# Machine-learning estimates for real and hypothetical materials

[ML-r2SCAN+rVV10] amorphous sodium germanium oxide (Ge/(Na+Ge) = 0.38) (remark: a learned potential made the glass): dens. = 3.52 g/cm3
[ML-r2SCAN] amorphous Fe55Co31C5Ga9 (remark: a learned potential made the glass): dens. = 7.97 g/cm3
[ML-r2SCAN+rVV10] amorphous aluminum titanium oxide (Al0.8Ti0.2O1.6) (remark: a learned potential made the glass): dens. = 3.36 g/cm3
[ML-r2SCAN+rVV10] amorphous hafnium aluminum titanium oxide (Al/(Hf+Al+Ti) = 0.27, Ti/(Hf+Al+Ti) = 0.04) (remark: a learned potential made the glass): dens. = 7.97 g/cm3
[ML-r2SCAN+rVV10] amorphous P65Se35 (remark: a learned potential made the glass): dens. = 3.20 g/cm3
[ML-r2SCAN] amorphous Zr-Ni-B (19 at.% Ni and 9 at.% B, balance Zr) (remark: a learned potential made the glass): dens. = 6.74 g/cm3
[ML-r2SCAN] amorphous Fe-B-Ni-Nb (16 at.% B, 10 at.% Ni and 6 at.% Nb, balance Fe) (remark: a learned potential made the glass): dens. = 7.65 g/cm3
[ML-r2SCAN+rVV10] amorphous aluminum silicon hafnium oxide (Si/(Al+Si+Hf) = 0.26, Hf/(Al+Si+Hf) = 0.24) (remark: a learned potential made the glass): dens. = 4.64 g/cm3